crystal, method, remark, result
junction between CaTiₓGe₁₋ₓO₃ (x = 0.5) and KNbO₃ (substrate: SrZrO₃(001)), an ML model of a dielectric-dependent hybrid with spin–orbit coupling, this method failed a lab check, valence band discontinuity ΔEv (positive if higher in CaTi₀.₅Ge₀.₅O₃) -0.21 eV
"RhSi(100)/InP(100), coincidence cell 2", ML-r²SCAN+rVV10, this method failed a lab check, work of separation W_sep 1.78 J/m2